Estimates, from a fitted model

Columns: ML-estimated bulk modulus [GPa]; ML-estimated Young modulus [GPa]
Cr4Sb2O15 27.0 45.0
TiC0.182Ge0.728 153 233
Zn0.31Co0.69S 79 95
cubic Bi12LaOs4 (Im-3) 81 85
Li2Ge7Hf3O21 118 130
ordered Sn0.5Ge0.5O2 223 291
B3Co2 269 358
SiZn2 77 125
Ce0.8Lu0.2H3CSO7 47.4 61
Nd1.2Ce1.8MnBi5 60 55
DyCl2.4I0.6 21.6 24.7
TbSb0.34As0.66 76 115
CeNi4Ir 174 204
osmium tribromide 19.2 28.7
As2Er2PSm 86 133
GdO 150 203
SiAu0.86Cu0.14 119 107
C6FeN6Na3 22.7 27.0
Ir4LaSe12 98 122
In5La3NiZr 66 82
Cu0.8Cd0.2O 106 95
GeSe3 15.6 25.9
Mo3Sb6.28Te0.72 113 156
TiSiO4 173 241